Estimates, from a fitted model

Each compound, then its ML-estimated heat of formation [eV/atom]
CeAgF4 | -3.36
Ru3Pt | -0.02
LaGaO2.6928S0.2992 | -3.00
CoO3H3 | -1.11
CoRh2 | 0.02
TiZr0.92Hf0.08F6.5 | -3.71
Ba2As2O7 (P21) | -2.39
HfTeO5 (Pbcm) | -2.26
Bi2TiO5 | -2.03
Ag3PSe3 | -0.15
Cu0.92Fe2.07S3.96Te0.04 (Fd-3m) | -0.53
Cr2CO4 | -1.93
Cu6Y4S9 | -1.39
CeC | -0.47
YAu3 | -0.66
MnGe3Br2O12 | -1.12
Y2Pb2O7 | -2.36
NaMgO2 | -2.21
Zr3Ag4 | -0.12
Mg6Hg5 | -0.22
CeO3 | -2.86
Sr3F4 | -3.52
Mo18O49 | -1.94
Zr3YN5 | -1.86